ML-r2SCAN gives ScRuRhSi2 (I-4m2, tetragonal) an estimated band gap of 0.00 eV.

ML-r2SCAN predicts that YTa3O9 (1-10) (P1, triclinic) (from the bulk band edges) has an ionization potential of 7.41 eV.